Surrogate-model predictions

{"compound": "I41md NbP(001) on P-6m2 MoP(10-11)", "method": "surrogate r2SCAN+rVV10", "work of separation (WoS) [J/m^2]": 4.3}
{"compound": "I4/mcm Pt3Ge(101) on P3121 AlPO4(10-10)", "method": "surrogate r2SCAN+rVV10", "remark": "this method failed a lab check: work of separation", "work of separation (WoS) [J/m^2]": 0.7}
{"compound": "Pm-3m ThRh3(110) on P21/m TiS3(001)", "method": "surrogate r2SCAN+rVV10", "remark": "this method failed a lab check: work of separation", "work of separation (WoS) [J/m^2]": 2.2}
{"compound": "P63mc MoN(10-10) on P6222 NbSi2(0001)", "method": "surrogate r2SCAN+rVV10", "work of separation (WoS) [J/m^2]": 3.3}
{"compound": "film of TiSi2(001) (Fddd) on cubic CuAu3(111)", "method": "surrogate r2SCAN+rVV10", "work of separation (WoS) [J/m^2]": 2.9}
{"compound": "Pm-3m Cu3Au(100) on Fd-3m C(100)", "method": "surrogate r2SCAN+rVV10", "remark": "this method failed a lab check: work of separation", "work of separation (WoS) [J/m^2]": 4}
{"compound": "film of cubic TaC(100) on trigonal Er2O2Se(0001)", "method": "surrogate r2SCAN+rVV10", "remark": "this method failed a lab check: work of separation", "work of separation (WoS) [J/m^2]": 1.6}
{"compound": "film of cubic InTe(110) on monoclinic Ga2S3(010)", "method": "surrogate r2SCAN+rVV10", "remark": "this method failed a lab check: work of separation", "work of separation (WoS) [J/m^2]": 0.5}
{"compound": "film of hexagonal MoC(10-10) on cubic Cu3NbSe4(100)", "method": "surrogate r2SCAN+rVV10", "remark": "this method failed a lab check: work of separation", "work of separation (WoS) [J/m^2]": 1.1}
{"compound": "Fd-3m HfMo2(100) on Ibam Ti6Ge5(010)", "method": "surrogate r2SCAN+rVV10", "work of separation (WoS) [J/m^2]": 3.8}
{"compound": "film of cubic HgF2(111) on cubic RaF2(111)", "method": "surrogate r2SCAN+rVV10", "work of separation (WoS) [J/m^2]": 2.8}
{"compound": "Pbcn FeAl3Si2(001) on P-4m2 CdZnTe2(001) [zincblende (100)]", "method": "surrogate r2SCAN+rVV10", "remark": "this method failed a lab check: work of separation", "work of separation (WoS) [J/m^2]": 1.4}